Surrogate-model predictions

Calculations on perovskite gadolinium scandate (110) on hexagonal tungsten disulfide (0001) with ML-r2SCAN+rVV10 yield a work of separation of 0.36 J m⁻².